The following values are all machine-learning estimates of the named functional's results, rather than calculations or measurements. Some random noise has been added.

This section concerns a Vac_C-Ca_C pair in C (Fd-3m), whose binding energy (positive if they attract) (between neutral defects) in surrogate HSE06 is 8.03 eV.
Surrogate HSE06 predicts the binding energy of the complex (neutral defects, energy released on pairing) for a complex of an O interstitial and a H atom occupying an O lattice site in MgO to be 4.25 eV.
Result for the palladium-sulfur pair ($\mathrm{Pd_{i}}$–$\mathrm{S_{O}}$) in rock-salt MgO, surrogate HSE06 level, complex binding energy for neutral pair from neutral constituents (> 0 is attractive): 0.45 eV.
For the pairing energy (neutral defects, isolated defects minus complex) of the As–Ti complex (As_Hf–Ti_i) in ferroelectric orthorhombic hafnium oxide, surrogate HSE06 yields 4.3 eV.
Checked the surrogate HSE06 binding energy of the complex (positive means attraction) for neutral defects for S on O's site next to Se on O's site in α-quartz SiO2 (P3221) and got -0.2 eV.
Method: surrogate HSE06; property: binding energy (positive if they attract) (between neutral defects); structure: Fe on In's site next to interstitial Ag in zinc-blende InP (F-43m); value: 0.45 eV.
For the Cr$_{i}$–Zr$_{i}$ complex in ceria (CeO$_2$), surrogate HSE06 gives the pairing energy (positive means attraction) for neutral pair from neutral constituents as 0.6 eV.
With exchange and correlation described by surrogate HSE06, the binding energy (positive if they attract) (between neutral defects) for a Zn interstitial complexed with a Ta interstitial in C-type scandium(III) oxide is about 0.8 eV.
Our surrogate HSE06 estimate of the binding energy (positive if they attract) (between neutral defects) for the complex formed by the zinc interstitial and boron replacing indium in CuAu-type InGaAs2 (an ordered alloy) is 0.6 eV.
With the surrogate HSE06 functional, the binding energy of the complex for neutral defects (positive means attraction) for a defect pair of a Be atom occupying a Zr lattice site and a Na interstitial in ordered Hf0.5Zr0.5O2 (Pc, no. 7, ordered arrangement of the alloy atoms) works out to 6.6 eV.
Surrogate HSE06 E_bind for neutral defects (positive means attraction) for Si on O's site next to Y on Sr's site in tetragonal SrTiO3 (I4/mcm): 2.1 eV.
Property: pair binding energy for neutral pair from neutral constituents (> 0 is attractive); system: the Fe interstitial paired with a Cl-for-N substitution in h-BN; surrogate HSE06 value: about 2.69 eV.
Surrogate HSE06 | the complex formed by a substitutional vanadium impurity at the Ga site and a substitutional Se impurity at the N site in wurtzite gallium mononitride | binding energy (positive if they attract) (between neutral defects) | about 0.31 eV
For the association energy for neutral pair from neutral constituents (> 0 is attractive) for the C$_\text{i}$–C$_\text{Te}$ center in zincblende cadmium telluride, the surrogate HSE06 value is 4.60 eV.
Entry for manganese at an interstitial site next to a substitutional indium impurity at the zinc site in B4 ZnO: surrogate HSE06 binding energy E$_{b}$ (neutral pair from neutral constituents, energy released on pairing) = 0.31 eV.
Next is the Ag_i–Fe_Zn complex in cubic ZnSe, where surrogate HSE06 puts the pair binding energy for neutral defects (positive = bound) at 0.8 eV.
If surrogate HSE06 is used for the P(O)–Fe(Hf) center in HfZrO4 (Pc, #7, an ordered alloy), the resulting binding energy of the complex (energy cost of separating the pair) for neutral defects is 4.8 eV.
Going by surrogate HSE06, the E<sub>b</sub> for neutral defects (energy cost of separating the pair) for Re on Hf's site next to Te on O's site in HfZrO4 (Pc, an ordered alloy) should be 1.9 eV.
